Learned estimates of DFT results for materials that may not exist (not calculations):

Compound, Space group, Method, Shear modulus of elasticity [GPa]
Ag5(AsO4)Te, #129, ML-r2SCAN meta-GGA, 18.8
intermetallic Mg6BeAl, #225, ML-r2SCAN meta-GGA, 24.1
intermetallic Sr5AuAl2, #13, ML-r2SCAN meta-GGA, 10.5
Cu3O2(SnO3)2, #14, ML-r2SCAN meta-GGA, 53